Output of a DFT surrogate (not simulated directly):

Compound  Symmetry  Case  Method  Remark  (0/−1) thermodynamic transition level above the valence band edge [eV]
Ag₂SnGeS₄  Pmn2₁  manganese incorporated on the tin sublattice  ML-HSE06  further charges may be stable  1.62
ordered Ba₀.₂₅Sr₀.₇₅O  Cmmm  lithium incorporated on the strontium sublattice  ML-r2SCAN with HSE06 band edges  further charges may be stable  0.71
Y4Hf3O12  P-1  N on O's site  ML-r2SCAN with HSE06 band edges  further charges may be stable  2.16
NiZrWN₄  P4₁22  native zirconium interstitial  ML-HSE06  further charges may be stable  1.97
ZnAlAsSe  R3m  arsenic-on-selenium antisite  ML-HSE06  further charges may be stable  0.21
HgScTe₂  Pna2₁  lithium incorporated on the mercury sublattice  ML-r2SCAN+rVV10 with HSE06 band edges  further charges may be stable  0.10
Y₂Zn₂Cd₄Se₆O₃  P2₁/m  oxygen-on-cadmium antisite  ML-r2SCAN+rVV10 with HSE06 band edges  further charges may be stable  0.93
SrScZrN₃  P2₁/m  zirconium-on-nitrogen antisite  ML-r2SCAN with HSE06 band edges  further charges may be stable  1.44
orthopyroxene magnesium metagermanate  -  ruthenium incorporated on the germanium sublattice  ML-HSE06  further charges may be stable  4.08
CaZr₂TeO₈  Cmmm  nitrogen incorporated on the oxygen sublattice  ML-DD-RSH-CAM  further charges may be stable  3.63
strontium thioaluminate  Fddd  sulfur-on-aluminum antisite  ML-r2SCAN+rVV10 with HSE06 band edges  further charges may be stable  1.93
TlLaCr₂O₈  P4/nnc  chromium vacancy  ML-HSE06  further charges may be stable  2.48
InSmN2  Pmc21  interstitial N  ML-r2SCAN with HSE06 band edges  further charges may be stable; 4f levels left out  1.49
SrSiO3  C2/c  Li on Sr's site  ML-DD-RSH-CAM  further charges may be stable  2.74
Pt₂SnSe₆  C2/m  hydrogen in an interstitial position  ML-r2SCAN+rVV10 with HSE06 band edges  further charges may be stable  0.97
strontium tungsten oxide  I4₁/a  hydrogen in an interstitial position  ML-HSE06  further charges may be stable  4.69
K₆Si₂O₇  P2₁/c  chlorine incorporated on the oxygen sublattice  ML-HSE06  further charges may be stable  4.41
zinc diazide  P2₁/c  nitrogen vacancy  ML-r2SCAN+rVV10 with HSE06 band edges  further charges may be stable  3.98
SrYAgS₃  P2₁/m  silver-on-sulfur antisite  ML-DD-RSH-CAM  further charges may be stable  2.12
CdZnTe2  P3m1  N on Te's site  ML-HSE06  further charges may be stable  0.08
BN  F-43m  S on N's site  ML-DD-RSH-CAM  further charges may be stable  6.50
magnesium silicon nitride  Pna2₁  nitrogen-on-silicon antisite  ML-HSE06  further charges may be stable  2.87
Ag₂VO₂(AsO₄)  P-1  germanium incorporated on the vanadium sublattice  ML-r2SCAN with HSE06 band edges  further charges may be stable  1.26
Sr₂CaBN₃  P4/mmm  beryllium incorporated on the boron sublattice  ML-r2SCAN with HSE06 band edges  further charges may be stable  0.03
CsCdSb  P4/nmm  Cd on Cs's site  ML-r2SCAN+rVV10 with HSE06 band edges  further charges may be stable  0.32
boron diselenide  P2₁/c  copper incorporated on the selenium sublattice  ML-r2SCAN+rVV10 with HSE06 band edges  further charges may be stable  1.59
Ge3Sb2Se6  R-3m  Sb vacancy  ML-HSE06  further charges may be stable  0.00
KLi₂SbS₄  I-42m  sulfur vacancy  ML-HSE06  further charges may be stable  2.94
C₁₈H₃₂CdN₆O₈  C2  oxygen vacancy  ML-DD-RSH-CAM  further charges may be stable  7.76
ferroelectric orthorhombic zirconium(IV) oxide  -  aluminum incorporated on the zirconium sublattice  ML-r2SCAN with HSE06 band edges  further charges may be stable  1.09